Predictions of a model fitted to DFT (not calculations):

ML-r2SCAN with HSE06 band edges run on monoclinic BiScO2Se (space group P2_1/m), V_O defect (remark: further charges may be stable) finished: transition level above valence band (+1/0) = 1.48 eV
ML-r2SCAN run on hexagonal Sr5(SbO4)3Br (space group P6_3/m) (remark: without LO-TO splitting) finished: highest zone-center phonon frequency = 798 cm-1
ML-r2SCAN run on CuAl2–GaN(000-1) interface finished: interface energy = -0.55 J/m²
ML-r2SCAN run on SrAu6Zn6 (space group Immm) finished: estimated band gap = 0.00 eV
ML-r2SCAN+rVV10 run on Ca3Zr4Ni3S6O2 (space group P-4m2), (101) surface finished: surface energy = 1.26 J/m2
ML-r2SCAN+rVV10 run on Si0.68W0.32O0.93N0.93 glass (remark: a learned potential made the glass) finished: Young's modulus = 133 GPa
ML-r2SCAN+rVV10 run on rhombohedral MoTeS (space group R3m) (remark: without LO-TO splitting) finished: highest zone-center phonon frequency = 416 cm-1
ML-r2SCAN with HSE06's shift run on ZrO2–Ga2O3–SiO2 glass (58.6 mol% ZrO2, 27.4 mol% Ga2O3, 14 mol% SiO2) (remark: a learned potential made the glass; this method failed a lab check) finished: estimated Tauc gap = 5.14 eV